According to ML-r2SCAN+rVV10, Zr4Si4As2SeS in P4mm has a predicted bandgap energy of 0.00 eV.
According to ML-r2SCAN, Zr/Si site exchange in Zr4Fe7Si in P-3m1 (charge: 0) has a ΔE for site exchange of a nearby atom pair of 1.59 eV.
At the ML-r2SCAN level, La3Ru4P4 in C2/m shows a free-carrier plasma frequency of 2.29 eV.
According to ML-r2SCAN, CaLa2Mn6Ge6 in P6_3/m has a bulk modulus B of 67 GPa.
At the ML-r2SCAN level, WCo5Pt6 in Cmmm shows a free-carrier plasma frequency of 4.15 eV.
At the ML-r2SCAN+rVV10 level, rhodium(001)/rhenium diboride (10−10) (remark: this method failed a lab check) shows a reversible work per unit area to separate the interface into two free surfaces of 5.51 J/m².
At the ML-r2SCAN+rVV10 level, amorphous Ge33Te35Se32 (at.%) (remark: a learned potential made the glass) shows a Young's modulus of 19.5 GPa.
According to ML-r2SCAN, MgCdSe2 in I-42d has a hole effective mass of 1.05 m_0.